Machine-learning estimates for real and hypothetical materials (not simulated directly)

Calculations on Ga2CaP2O7 (R32) with ML-r2SCAN shifted to the HSE06 gap yield a refractive index extrapolated to infinite wavelength of 1.68.
Calculations on Ag5BiS4 (Pmmn) with ML-r2SCAN shifted to the HSE06 gap + SOC yield a refractive index extrapolated to infinite wavelength of 3.28.
With ML-r2SCAN shifted to the HSE06 gap, we obtain for SrBi4O8 (P1) a refractive index extrapolated to infinite wavelength of 2.37.
Calculations on AlAcO3 (Pnma) with ML-r2SCAN shifted to the HSE06 gap yield a refractive index extrapolated to infinite wavelength of 1.98.
Calculations on BiLaK2Te4 (P2/m) with ML-r2SCAN+rVV10 shifted to the HSE06 gap yield a refractive index extrapolated to infinite wavelength of 2.85.
With ML-r2SCAN+rVV10 shifted to the HSE06 gap, we obtain for Ca12H10CoN2O6 (C2/c) a refractive index extrapolated to infinite wavelength of 1.93.
Calculations on C12H14N2NiO4 (C2/c) with ML-r2SCAN+rVV10 shifted to the HSE06 gap yield a refractive index extrapolated to infinite wavelength of 1.69.
With ML-r2SCAN shifted to the HSE06 gap, we obtain for KIn2VN4 (P3121) a refractive index extrapolated to infinite wavelength of 2.48.
Calculations on Co5AlO8 (R-3m) with ML-r2SCAN+U shifted to the HSE06 gap yield a refractive index extrapolated to infinite wavelength of 2.26.
Calculations on C11H10Cu2I2N2Pd (P-1) with ML-r2SCAN+rVV10 shifted to the HSE06 gap yield a refractive index extrapolated to infinite wavelength of 2.08.
Calculations on PdNiBr4 (P-1) with ML-r2SCAN+U+rVV10 shifted to the HSE06 gap yield a refractive index extrapolated to infinite wavelength of 2.26.
With ML-r2SCAN+rVV10 shifted to the HSE06 gap, we obtain for TeH14C6SN2O4 (P212121) a refractive index extrapolated to infinite wavelength of 1.73.
With ML-r2SCAN shifted to the HSE06 gap, we obtain for AgLa2NaO2S2 (P2_12_12_1) a refractive index extrapolated to infinite wavelength of 2.25.
Calculations on AgYO2 (Imma) with ML-r2SCAN shifted to the HSE06 gap yield a refractive index extrapolated to infinite wavelength of 2.12.
With ML-r2SCAN+rVV10 shifted to the HSE06 gap, we obtain for Sr2LaGaTe5 (R-3m) a refractive index extrapolated to infinite wavelength of 2.74.
With ML-r2SCAN+U shifted to the HSE06 gap, we obtain for Fe2NpMoS6 (C2/m) a refractive index extrapolated to infinite wavelength of 3.65.